# Estimates from a network trained on simulations for real and hypothetical materials (not simulated directly)

Within ML-r²SCAN+rVV10, amorphous In46Sn34Ag20 oxide (remark: a learned potential made the glass) is found to have a mass density ρm of 6.91 g cm⁻³.
amorphous arsenic-antimony-selenium (37 at.% As, 12 at.% Sb and 51 at.% Se) was studied in ML-r²SCAN+rVV10 (remark: a learned potential made the glass), where its mass density ρm equals 4.69 g cm⁻³.
amorphous antimony-tellurium (63 at.% Sb and 37 at.% Te) was studied in ML-r²SCAN+rVV10 (remark: a learned potential made the glass), where its mass density ρm equals 6.05 g cm⁻³.
Within ML-r²SCAN+rVV10, amorphous Ge44Te27S29 (remark: a learned potential made the glass) is found to have a mass density ρm of 4.49 g cm⁻³.
Within ML-r²SCAN+rVV10, amorphous indium-germanium-arsenic-tellurium (5 at.% In, 15 at.% Ge, 4 at.% As and 76 at.% Te) (remark: a learned potential made the glass) is found to have a mass density ρm of 5.52 g cm⁻³.
Within ML-r²SCAN+rVV10, amorphous indium-tellurium-selenium (14 at.% In, 9 at.% Te and 77 at.% Se) (remark: a learned potential made the glass) is found to have a mass density ρm of 4.88 g cm⁻³.
Within ML-r²SCAN+rVV10, amorphous Ta46Lu29Si25 oxide (remark: a learned potential made the glass) is found to have a mass density ρm of 6.80 g cm⁻³.
Within ML-r²SCAN+rVV10, amorphous Ga39Sn38W23 oxide (remark: a learned potential made the glass) is found to have a mass density ρm of 6.06 g cm⁻³.
amorphous Bi59Co25Si9Lu7 oxynitride with 73% N was studied in ML-r²SCAN+rVV10 (remark: a learned potential made the glass), where its mass density ρm equals 7.65 g cm⁻³.
Within ML-r²SCAN+rVV10, amorphous In77Zn9Sn9Cu5 oxide (remark: a learned potential made the glass) is found to have a mass density ρm of 6.75 g cm⁻³.
Within ML-r²SCAN+rVV10, amorphous Al23.5Ba11.1Si7.1Hf2.7O35.7N20.1 (remark: a learned potential made the glass) is found to have a mass density ρm of 4.26 g cm⁻³.
Within ML-r²SCAN+rVV10, amorphous Si-Nb-Al-O (cation ratio Si:Nb:Al = 45:27:28) (remark: a learned potential made the glass) is found to have a mass density ρm of 2.99 g cm⁻³.
Within ML-r²SCAN+rVV10, amorphous nickel-germanium-tellurium-sulfur (19 at.% Ni, 29 at.% Ge, 45 at.% Te and 7 at.% S) (remark: a learned potential made the glass) is found to have a mass density ρm of 5.44 g cm⁻³.
amorphous Zr47Fe24Al19Ba10 oxynitride with 39% N was studied in ML-r²SCAN+rVV10 (remark: a learned potential made the glass), where its mass density ρm equals 5.08 g cm⁻³.
amorphous Hf69Ni23Al8 oxide was studied in ML-r²SCAN+rVV10 (remark: a learned potential made the glass), where its mass density ρm equals 8.63 g cm⁻³.
Within ML-r2SCAN, amorphous tungsten-nickel-silicon-phosphorus (30 at.% W, 17 at.% Ni, 16 at.% Si and 37 at.% P) (remark: a learned potential made the glass) is found to have a mass density ρm of 9.43 g cm⁻³.
Within ML-r²SCAN+rVV10, amorphous Hf70La30 oxynitride with 12% N (remark: a learned potential made the glass) is found to have a mass density ρm of 8.45 g cm⁻³.
amorphous Si25.1B11.7Al3.6O32.2N27.4 was studied in ML-r²SCAN+rVV10 (remark: a learned potential made the glass), where its mass density ρm equals 2.50 g cm⁻³.
Within ML-r²SCAN+rVV10, amorphous Al25.6Ti13.8O49.7N10.9 (remark: a learned potential made the glass) is found to have a mass density ρm of 3.51 g cm⁻³.
Within ML-r²SCAN+rVV10, amorphous Ge36Sb21Se24Te19 (remark: a learned potential made the glass) is found to have a mass density ρm of 5.35 g cm⁻³.
Within ML-r²SCAN+rVV10, amorphous Y-Al-La-Nb-O (cation ratio Y:Al:La:Nb = 40:28:18:14) (remark: a learned potential made the glass) is found to have a mass density ρm of 4.97 g cm⁻³.
amorphous Fe57B41Cr2 was studied in ML-r2SCAN (remark: a learned potential made the glass), where its mass density ρm equals 6.87 g cm⁻³.
Within ML-r²SCAN+rVV10, amorphous Pd64Nb36 oxide (remark: a learned potential made the glass) is found to have a mass density ρm of 5.29 g cm⁻³.
amorphous Hf-K-Ta-O (cation ratio Hf:K:Ta = 42:38:20) was studied in ML-r²SCAN+rVV10 (remark: a learned potential made the glass), where its mass density ρm equals 6.80 g cm⁻³.